Machine-learning estimates

## (110) CaNiSn₂ surface (space group Cmcm)
ML-r2SCAN results
work function φ: 3.3 eV

## (01-12) CaZr₂CN₂ surface (space group P-3m1)
ML-r2SCAN results
work function φ: 3.1 eV

## (10-10) Ag₆S surface (space group P-31c)
ML-RPBE results
work function φ: 4.3 eV

## PdSi (space group Pm-3m), (221) surface
ML-r2SCAN results
work function φ: 4.7 eV

## (11-20) Mg₂Tl surface (space group P6₃/mmc)
ML-r2SCAN results
work function φ: 3.9 eV

## Cr2N (space group P2/c), (110) surface
ML-r2SCAN results
work function φ: 3.9 eV

## (001) MgPaRh surface (space group Pnma)
ML-r2SCAN results
work function φ: 3.3 eV

## (112) Sc₂MoN surface (space group Pmm2)
ML-PBEsol results
work function φ: 3.4 eV

## (1-11) Y₃InO surface (space group P1)
ML-r2SCAN results
work function φ: 3.3 eV

## Mg2PdCu3 (space group P63/mmc), (0001) surface
ML-r2SCAN results
work function φ: 3.8 eV

## (21-30) CaMgFeSn₃ surface (space group P-6)
ML-r2SCAN results
work function φ: 3.8 eV

## (112) TaAuAl surface (space group P4/nmm)
ML-r2SCAN results
work function φ: 4.4 eV